A fitted model's guesses for materials that may not exist (not first-principles results)

When SrZnO2 (space group P3121) is calculated with ML-r2SCAN, the maximum piezoelectric energy-harvesting figure of merit (FOM) is 22.46 GPa. When Ba12Al2Si3N14 (space group P21) is calculated with ML-r2SCAN, the universal anisotropic index is 0.48.